# Approximate values from a learned model for known or invented materials (not simulated directly)

Sr3(AlO3)As in P63/mmc, no. 194 was studied in ML-HSE, where its high-frequency dielectric constant ε∞ equals 4.66.